Machine-learning estimates (not calculations).

Y13La3O24 (space group #5) by ML-r2SCAN -> electron effective mass 0.64 m_e
C20H25NbO5 (space group P1) by ML-r2SCAN+rVV10 -> electron effective mass 17.0 m_e
K6Si2O7 (space group P2/c) by ML-r2SCAN -> electron effective mass 0.50 m_e
NdPb2SbO6 (space group #12) by ML-r2SCAN -> electron effective mass 0.43 m_e
In6MgLa2Si3S19 (space group #33) by ML-r2SCAN+rVV10 -> electron effective mass 0.80 m_e
EuNa2IO6 (space group #14) by ML-r2SCAN -> electron effective mass 13.4 m_e
InAuLa2Se5 (space group #36) by ML-r2SCAN+rVV10 -> electron effective mass 0.276 m_e
PbCa2SrBaF10 (space group #139) by ML-r2SCAN -> electron effective mass 1.27 m_e
Ni2MgC6O12 (space group #122) by ML-r2SCAN -> electron effective mass 11.9 m_e
Li4CaO6 (space group #188) by ML-r2SCAN -> electron effective mass 1.01 m_e
In4Ti3Mg2KS13 (space group #2) by ML-r2SCAN -> electron effective mass 1.96 m_e
Mn2BaGe4S8 (space group #139) by ML-r2SCAN -> electron effective mass 0.66 m_e
C2H12MoN6O4 (space group P21/m) by ML-r2SCAN+rVV10 -> electron effective mass 9.9 m_e
In2KCsI8 (space group #148) by ML-r2SCAN+rVV10 -> electron effective mass 0.71 m_e
Zn6ScLuB6O18 (space group #8) by ML-r2SCAN -> electron effective mass 0.53 m_e
Mn3Na2Br8 (space group #166) by ML-r2SCAN+U+rVV10 -> electron effective mass 2.14 m_e